ML-r2SCAN+rVV10 with HSE06 band edges gives R-3m KDyS2(0001) on P-4m2 CdZnTe2(100) [zincblende (110)] (remark: 4f levels left out) a valence offset (film less substrate) of 1.30 eV.

ML-r2SCAN+rVV10 with HSE06 band edges gives the Cu2HgGeS4(001)/barium stannate (100) interface a valence offset (film less substrate) of 1.07 eV.

ML-r2SCAN+rVV10 with HSE06 band edges predicts that the LiTa3O8(110)/Ba3P4(110) interface has a valence offset (film less substrate) of -4.23 eV.

ML-r2SCAN+rVV10 with HSE06 band edges gives the thorium diselenide (001)/LiTa3O8(110) interface a valence offset (film less substrate) of 3.83 eV.

ML-r2SCAN+rVV10 with HSE06 band edges gives the copper aluminum disulfide (110)/Ag5SbS4(010) interface a valence offset (film less substrate) of 0.01 eV.

ML-r2SCAN+rVV10 with HSE06 band edges predicts that the Zr3GeO8(001)/tetragonal hafnium oxide (100) interface, lattice match 3 has a valence offset (film less substrate) of -0.44 eV.

ML-r2SCAN+rVV10 with HSE06 band edges gives the Ba2NF(10-14)/yttrium tantalate (001) interface a valence offset (film less substrate) of 3.63 eV.

ML-r2SCAN+rVV10 with HSE06 band edges gives the gallium phosphide (100)/strontium sulfide (100) interface a valence offset (film less substrate) of 1.55 eV.

ML-r2SCAN+rVV10 with HSE06 band edges gives I-42d ZnSnAs2(100) on Pnma SrCaSi(100) a valence offset (film less substrate) of 0.00 eV.

ML-r2SCAN+rVV10 with HSE06 band edges predicts that I-43m Li3NbO4(110) on Fm-3m AgBr(100) has a valence offset (film less substrate) of -1.99 eV.

ML-r2SCAN+rVV10 with HSE06 band edges predicts that the copper niobium sulfide (100)/rhombohedral lanthanum aluminate (0001) interface has a valence offset (film less substrate) of 1.74 eV.

ML-r2SCAN+rVV10 with HSE06 band edges gives the platinum disulfide (0001)/scandium oxysulfide (0001) interface a valence offset (film less substrate) of -0.07 eV.

ML-r2SCAN+rVV10 with HSE06 band edges gives the NaInS2(10-14)/Ca4Bi2O(001) interface a valence offset (film less substrate) of -2.81 eV.

ML-r2SCAN+rVV10 with HSE06 band edges predicts that the zinc diselenide (100)/Ca4Sb2O(001) interface has a valence offset (film less substrate) of -0.57 eV.

ML-r2SCAN+rVV10 with HSE06 band edges gives the Ba2Bi2O5(100)/indium(I) iodide (001) interface a valence offset (film less substrate) of -1.49 eV.

ML-r2SCAN+rVV10 with HSE06 band edges predicts that the phosphorus(010)/manganese(II) fluoride (100) interface has a valence offset (film less substrate) of 2.55 eV.